Task: estimate the ML-r2SCAN+rVV10 result for Ge0.41Y0.34Ti0.25O1.83 glass (remark: a learned potential made the glass).
Answer: mass density (ρ) 4.59 g/cm^3

Task: estimate the ML-r2SCAN+rVV10 result for Hf0.43Si0.36Al0.21O1.895 glass (remark: a learned potential made the glass).
Answer: mass density (ρ) 5.57 g/cm^3

Task: estimate the ML-r²SCAN result for glassy B34Cu8Fe58 (remark: a learned potential made the glass).
Answer: mass density (ρ) 7.15 g/cm^3

Task: estimate the ML-r2SCAN+rVV10 result for Ge30Sb23Se32Sn15 glass (remark: a learned potential made the glass).
Answer: mass density (ρ) 5.50 g/cm^3

Q: What does ML-r2SCAN+rVV10 give for amorphous Ga66Zr20Al14 oxide (remark: a learned potential made the glass)?
A: The mass density (ρ) is 4.99 g/cm^3.

Q: What does ML-r2SCAN+rVV10 give for Ge0.58Si0.34Al0.08O1.96 glass (remark: a learned potential made the glass)?
A: The mass density (ρ) is 3.10 g/cm^3.

Q: What does ML-r2SCAN+rVV10 give for As4Se76Te20 glass (remark: a learned potential made the glass)?
A: The mass density (ρ) is 4.62 g/cm^3.

Q: What does ML-r2SCAN+rVV10 give for Mg0.34Si0.32Y0.25Al0.09OxNy glass (N/(N+O) = 0.18) (remark: a learned potential made the glass)?
A: The mass density (ρ) is 3.59 g/cm^3.

Q: What does ML-r2SCAN+rVV10 give for amorphous La52Ti48 oxide (remark: a learned potential made the glass)?
A: The mass density (ρ) is 5.30 g/cm^3.

Task: estimate the ML-r2SCAN+rVV10 result for amorphous Ge38Ga29Sn22Zr11 oxide (remark: a learned potential made the glass).
Answer: mass density (ρ) 5.19 g/cm^3

Task: estimate the ML-r2SCAN+rVV10 result for Hf0.45Pb0.28Y0.18Si0.09O1.63 glass (remark: a learned potential made the glass).
Answer: mass density (ρ) 7.84 g/cm^3

Task: estimate the ML-r2SCAN+rVV10 result for amorphous Sn31S47Te22 (remark: a learned potential made the glass).
Answer: mass density (ρ) 4.63 g/cm^3

Task: estimate the ML-r2SCAN+rVV10 result for Ta0.74La0.26O2.24 glass (remark: a learned potential made the glass).
Answer: mass density (ρ) 7.42 g/cm^3

Q: What does ML-r2SCAN+rVV10 give for amorphous Si63K20Zr17 oxide (remark: a learned potential made the glass)?
A: The mass density (ρ) is 2.71 g/cm^3.

Q: What does ML-r2SCAN+rVV10 give for amorphous Ta71Te29 oxide (remark: a learned potential made the glass)?
A: The mass density (ρ) is 6.90 g/cm^3.

Task: estimate the ML-r2SCAN+rVV10 result for As53In8Se39 glass (remark: a learned potential made the glass).
Answer: mass density (ρ) 4.79 g/cm^3

Q: What does ML-r2SCAN+rVV10 give for Zr0.68Ga0.32O1.84 glass (remark: a learned potential made the glass)?
A: The mass density (ρ) is 5.39 g/cm^3.

Q: What does ML-r2SCAN+rVV10 give for amorphous Mo85Zr11P4 oxide (remark: a learned potential made the glass)?
A: The mass density (ρ) is 4.56 g/cm^3.

Task: estimate the ML-r²SCAN result for glassy B7Co43Nb27Zr23 (remark: a learned potential made the glass).
Answer: mass density (ρ) 7.96 g/cm^3

Task: estimate the ML-r2SCAN+rVV10 result for In0.71Si0.2Ge0.09O1.645 glass (remark: a learned potential made the glass).
Answer: mass density (ρ) 5.79 g/cm^3

Q: What does ML-r2SCAN+rVV10 give for amorphous Ge24Zn17Te49S10 (remark: a learned potential made the glass)?
A: The mass density (ρ) is 5.12 g/cm^3.

Q: What does ML-r2SCAN+rVV10 give for Si0.67B0.33O1.835 glass (remark: a learned potential made the glass)?
A: The mass density (ρ) is 2.08 g/cm^3.

Q: What does ML-r2SCAN+rVV10 give for amorphous La71Ni29 oxide (remark: a learned potential made the glass)?
A: The mass density (ρ) is 6.19 g/cm^3.

Q: What does ML-r²SCAN give for glassy B39Fe40Zr21 (remark: a learned potential made the glass)?
A: The mass density (ρ) is 6.63 g/cm^3.